Wherever a method is named below, the value is a machine-learned estimate of what it would give, not a calculation or measurement. Some random noise has been added.

For HfSiO4 containing Sb substituting for Hf and Ta substituting for Si as nearest neighbours, the binding energy (cost of moving the two defects far apart, all species neutral) expected from ML-HSE06 is about 1.0 eV.
If ML-HSE06 is used for substitutional Nb on the Zn site and Br substituting for S on neighbouring sites in ZnS (F-43m) (remark: all defects neutral), the resulting pairwise binding energy is about 0.1 eV.
For the neutral complex binding energy for the first-neighbour pair formed by one H atom in place of a host O atom and La at a site normally held by Y in bixbyite Y2O3, the ML-HSE06 value is about -0.2 eV.
The predicted neutral-state binding energy for the nearest-neighbour pair of Si at a site normally held by O and one Li atom in an interstitial position in SnO2, using ML-HSE06, is -0.2 eV.
For reference, the ML-HSE06 defect-defect binding energy for a vacancy left by a missing Te atom adjacent to substitutional Be on the Te site in monolayer MoTe2 (remark: all defects neutral) is 0.7 eV.
At the ML-HSE06 level, the neutral-pair binding energy for substitutional Si on the Zn site directly beside one Ru atom in an interstitial position in zinc-blende ZnSe is 1.4 eV.
For reference, the ML-HSE06 neutral binding energy (referenced to the two isolated neutral defects, positive if pairing is favoured) for the nearest-neighbour configuration of the Co_Ti substitutional defect and interstitial Pt in rutile TiO2 is about 3.3 eV.
This section concerns β-Si3N4 containing substitutional Au on the Si site and one O atom in place of a host N atom as nearest neighbours, whose binding energy (separated minus paired, all defects neutral) in ML-HSE06 is about 5.7 eV.
The entry for a complex of the Mn-on-W substitution and an extra F atom on the monolayer at nearest-neighbour separation in monolayer WS2 records the ML-HSE06 pair dissociation energy (energy needed to split the neutral pair into isolated neutral defects) as about 1.6 eV.
